## CuMgSi$_{2}$O$_{6}$ in C2/c
ML-DFT-r2SCAN results
hole effective mass m$_{p}$*: 14.1 mₑ

## SiBO$_{3}$ (10-14) surface in R3
ML-DFT-r2SCAN results
ionization potential (IP): 6.89 eV

## Cs$_{2}$RbScBi$_{2}$ in Ibam
ML-r2SCAN+rVV10 results
formation energy per atom: -0.70 eV atom⁻¹

## Sc$_{3}$CrZr$_{4}$MnTc$_{15}$ in P3m1
ML-DFT-PBEsol results
elastic shear modulus: 46.9 GPa

## β-Al1.25In0.5Ga0.25O3/β-Al2O3 on β-Al0.75Ga1.25O3(010)
an ML model of a dielectric-dependent hybrid + spin-orbit coupling results
remark: this method failed a lab check
band offset CBM(β-Al$_{2}$O$_{3}$) − CBM(β-Al$_{1.25}$In$_{0.5}$Ga$_{0.25}$O$_{3}$): 1.80 eV

## Si14MoPd in P4/nmm
ML-DFT-r2SCAN results
formation energy per atom: 0.03 eV atom⁻¹

## Cs2ZnSTe4 in Pc, interstitial H
an ML model of the study of a defect (r2SCAN, against HSE06's band edges) results
remark: further charges may be stable
E$_{form}$ (mid-gap Fermi level, growth conditions favoring the defect): 1.30 eV

## ZnAlCrS$_{4}$ (110) surface in Imma, from the bulk band edges
ML-DFT-r2SCAN results
ionization potential (IP): 6.27 eV